Learned estimates of DFT results for real and hypothetical materials (not calculations)

ML-r2SCAN meta-GGA run on Rh host with Cd solute at T = 400 K finished: intergranular segregation free energy = -0.62 eV
ML-r²SCAN+rVV10 run on bilayer ThS3 (remark: this method failed a lab check) finished: separation energy per unit area = 0.279 J/m2
ML-r²SCAN with hybrid band edges run on a-Be₀.₉Hf₀.₁O₁.₁/4H-SiC interface (remark: a learned potential made the glass; this method failed a lab check) finished: conduction band offset (CBO, Be₀.₉Hf₀.₁O₁.₁ relative to 4H-SiC) = 1.82 eV
ML-r2SCAN meta-GGA run on SrBa2Ni2Ge (Cmcm), (130) surface finished: surface energy per unit area = 0.44 J/m2
ML-r²SCAN+rVV10 run on amorphous Ta61Fe39 oxynitride with 5% N (remark: a learned potential made the glass) finished: formation energy per atom = -2.68 eV per atom
ML-r²SCAN+rVV10 run on amorphous Sb87Ta13 oxide (remark: a learned potential made the glass) finished: Young's modulus = 79 GPa
ML-r²SCAN+rVV10 run on NaPuSeS (R3m) finished: mh* = 1.65 m_0
ML-r²SCAN+rVV10 run on Ca₃Bi₃Sb₃As (P3̄m1) finished: modulus of rigidity (G) = 19.5 GPa
ML-r²SCAN+rVV10 run on Bi₂SnO₄ (R3̄m), (0001) slab finished: IP = 4.43 eV
ML-HSE06 on a learned potential's paths run on Ca₃SmRhO₆ (R3̄c), migration of the calcium vacancy, ion charge: 2, path: the easiest finished: migration energy = 1.31 eV
ML-r2SCAN meta-GGA run on Cu₂CdSiS₄ (P1̄) finished: electronic contribution to the dielectric constant from r2SCAN = 6.73
ML-r2SCAN meta-GGA run on Ti3Co3N (R3), neutral N vacancy, N-rich finished: ΔEf = 3.64 eV
ML-r2SCAN meta-GGA run on MgCo2Ge (Fm-3m) finished: ΔHf = -0.03 eV per atom
ML-RPBE run on STe (R3̄m), (112̄6) slab finished: adsorption energy of atomic hydrogen at the GGA-RPBE level = 0.26 eV
ML-r2SCAN meta-GGA run on Ag₂MgGeSe₄ (I4̄2m), (101) slab finished: IP = 5.66 eV
ML-r²SCAN+rVV10 run on Tl₂ScUSe₄ (P2/m) finished: CBM effective mass = 0.80 m_0
ML-DFT (PBEsol) run on Mg₂Pt₂H (Cmce), (100) slab finished: electron work function = 4.28 eV
ML-r²SCAN+rVV10 with HSE06 band edges run on monolayer PdSe2 on TaC(100) (remark: this method failed a lab check) finished: electron Schottky barrier = 0.77 eV
ML-r2SCAN meta-GGA run on MoN on β-Ga2O3(-201) finished: interface energy = -2.30 J/m2
ML-HSE06 + SOC run on Si₁₋ₓGeₓ (x = 0.5625)/Si₁₋ₓGeₓ (x = 0.1875) heterojunction grown on Si₀.₇₅Ge₀.₂₅(001) (remark: this method failed a lab check) finished: Ec(Si₀.₈₁₂₅Ge₀.₁₈₇₅) - Ec(Si₀.₄₃₇₅Ge₀.₅₆₂₅) = -0.20 eV
ML-r²SCAN+rVV10 with HSE06 band edges run on monolayer BiOCl on Pd(100) (remark: this method failed a lab check) finished: electron Schottky barrier = 0.01 eV
ML-r²SCAN with HSE06's shift run on amorphous B₀.₅₇Si₀.₂₈Zr₀.₁₅Ox (remark: a learned potential made the glass; this method failed a lab check) finished: estimated Eg (Tauc) = 6.10 eV
ML-r²SCAN+rVV10 run on amorphous Si81Zr19 oxynitride with 80% N (remark: a learned potential made the glass) finished: Young's modulus = 195 GPa
ML-r²SCAN+rVV10 run on NiSi₃P₄(100)/Ni₃Sn₄(100) (remark: this method failed a lab check) finished: work of separation per unit area = 2.41 J/m2
ML-r²SCAN+U and HSE06 run on Hf₂V₂O₇ (P1̄) finished: static relative permittivity = 17.0
ML-r²SCAN+rVV10 run on amorphous B₀.₂₅₆C₀.₅₈₅N₀.₁₅₉:H (18 at.% H, mass density 3.118 g cm⁻³) (remark: a learned potential made the glass) finished: Young's modulus = 600 GPa
ML-r²SCAN+rVV10 run on stack of two Li₂SO₃ monolayers (remark: this method failed a lab check) finished: separation energy per unit area = 0.253 J/m2
ML-r²SCAN+U run on Ba₆Ni₂SbAsW₂O₁₈ (Imm2) finished: CBM effective mass = 3.0 m_0
ML-r²SCAN and r²SCAN+rVV10 run on BaAgSeF (P4/nmm) finished: static relative permittivity = 14.0
ML-r²SCAN with HSE06 band edges run on barium fluoride (BaF₂) (Fm3̄m), Hᵢ defect (remark: further charges may be stable) finished: trap level Et − Ev (0/-) = 5.89 eV
ML-r2SCAN meta-GGA run on MgFe₂O₆ (P3̄1m), Mg_Fe + Fe_Mg antisite pair, charge: 0 finished: formation energy of a close antisite pair = 1.69 eV
ML-r²SCAN+rVV10 run on amorphous ZrLuOx (Zr:Lu = 91:9) (remark: a learned potential made the glass) finished: Young's modulus = 138 GPa